Machine-learning estimates, not calculations

estimated r2SCAN+rVV10 predicts that Re(10-10) [P6_3/mmc]/TlBiS2(10-14) [R-3m] (remark: this method failed a lab check: work of separation) has a work of separation of 2.4 J/m².